# Values estimated by a neural network for real and hypothetical materials (not simulated directly)

Task: estimate the ML-r2SCAN result for a-N-Sc-H (24 at.% Sc and 19 at.% H, balance N, density 2.031 g/cm³) (remark: a learned potential made the glass).
Answer: static dielectric constant 15